Estimates for ideal, clean interfaces

Formula, Theory, Remark, Work of separation [J m-2]
NiAl(110)/RbSmSe2(10-14), ML-r²SCAN+rVV10, this method failed a lab check: work of separation, 0.67
CuAl(11-2)/LiRhO2(10-14), ML-r²SCAN+rVV10, this method failed a lab check: work of separation, 2.51
Pt(001) on anti-CdI2-type Nb2C(0001), ML-r²SCAN+rVV10, "this method has passed no lab check, and failed one on pairs that react", 6.56
R32 Ni3S2(21-31) on Cmcm NiB(010), ML-r²SCAN+rVV10, -, 1.52
ZrTe3(001)/FeAl3Si2(001), ML-r²SCAN+rVV10, -, 1
Ir(100)/ZnAl2S4(100), ML-r²SCAN+rVV10, this method failed a lab check: work of separation, 2.59
Ce(001) on FeB-type TiB(210), ML-r²SCAN+rVV10, "this method has passed no lab check, and failed one on pairs that react", 3
CoAl(110) on rhombohedral perovskite-type LaAlO3(11−20), ML-r²SCAN+rVV10, this method failed a lab check: a work of adhesion's change between two substrates, 1.33
Li2Se(111)/K3Sb(10-10), ML-r²SCAN+rVV10, -, 0.33
ScAl3(111)/TaN(11-20) (P-6m2), ML-r²SCAN+rVV10, -, 3.43
Cmcm BaZnOS(110) on F-43m CdTe(110), ML-r²SCAN+rVV10, -, 0.86
Pm-3m TbZn(111) on R-3m PtCoO2(01-12), ML-r²SCAN+rVV10, -, 3.58